crystal	symmetry	system	method	remark	result
LaCuMgS₃ (lanthanum copper magnesium sulfide)	#63	Cu_Mg defect, at the chemical potential limit most favorable to the defect	ML-r2SCAN+rVV10 with HSE06 band edges	further charges may be stable	formation energy with the Fermi level at midgap 0.14 eV
Sc₂Si₂O₇	#227	Mg_Sc defect, at the chemical potential limit most favorable to the defect	ML-r2SCAN with HSE06 band edges	further charges may be stable	formation energy with the Fermi level at midgap -0.58 eV
MoN₂ (molybdenum nitride)	#187	P_N defect	an ML model of the study of a defect (r2SCAN, against HSE06's band edges)	further charges may be stable	E_form (mid-gap Fermi level, growth conditions favoring the defect) 2.81 eV
HgZn₂Se₃ (mercury zinc selenide)	#9	Li_Zn defect, at the chemical potential limit most favorable to the defect	ML-r2SCAN+rVV10 with HSE06 band edges	further charges may be stable	formation energy with the Fermi level at midgap 0.18 eV
Bi2Se3	Pnma	Sn on Bi's site	an ML model of the study of a defect (r2SCAN+rVV10, against HSE06's band edges)	further charges may be stable	E_form (mid-gap Fermi level, growth conditions favoring the defect) 0.44 eV
La2Hf2O7	Fd-3m	interstitial H, in the growth that favours it most	ML-r2SCAN with HSE06 band edges	further charges may be stable	formation energy with the Fermi level at midgap 1.00 eV
Nd₂MgSe₄ (neodymium magnesium selenide)	#227	Va_Nd defect, at the chemical potential limit most favorable to the defect	ML-r2SCAN+rVV10 with HSE06 band edges	further charges may be stable	formation energy with the Fermi level at midgap 2.79 eV
Ba₃Al₃As₅ (barium aluminum arsenide)	#167	Ag_Al defect, at the chemical potential limit most favorable to the defect	ML-r2SCAN+rVV10 with HSE06 band edges	further charges may be stable	formation energy with the Fermi level at midgap 0.52 eV
wurtzite NiO	-	Oᵢ defect, at the chemical potential limit most favorable to the defect	ML-r2SCAN with HSE06 band edges	further charges may be stable	formation energy with the Fermi level at midgap 2.41 eV
Mg5SeS4	I4/mmm	Al on Mg's site, in the growth that favours it most	ML-r2SCAN with HSE06 band edges	further charges may be stable	formation energy with the Fermi level at midgap 0.06 eV
LiGe₂Au₂F₁₃	#15	O_F defect, at the chemical potential limit most favorable to the defect	ML-r2SCAN with HSE06 band edges	further charges may be stable	formation energy with the Fermi level at midgap 1.78 eV
MnSiO₄	#141	Va_Mn defect, at the chemical potential limit most favorable to the defect	ML-r2SCAN with HSE06 band edges	further charges may be stable	formation energy with the Fermi level at midgap 7.04 eV
CuZnAl₂Si₃BN₈	#7	Co_Al defect	an ML model of the study of a defect (r2SCAN, against HSE06's band edges)	further charges may be stable	E_form (mid-gap Fermi level, growth conditions favoring the defect) 0.37 eV
Ca₂SbF	#14	Sn_Sb defect, at the chemical potential limit most favorable to the defect	ML-r2SCAN+rVV10 with HSE06 band edges	further charges may be stable	formation energy with the Fermi level at midgap 0.55 eV
Y₃Sc₃Bi₂S₁₂ (yttrium scandium bismuth sulfide)	#1	Li_Sc defect, at the chemical potential limit most favorable to the defect	ML-r2SCAN+rVV10 with HSE06 band edges	further charges may be stable	formation energy with the Fermi level at midgap 0.15 eV
Al₂CS	#122	Mg_Al defect	an ML model of the study of a defect (r2SCAN, against HSE06's band edges)	further charges may be stable	E_form (mid-gap Fermi level, growth conditions favoring the defect) 2.61 eV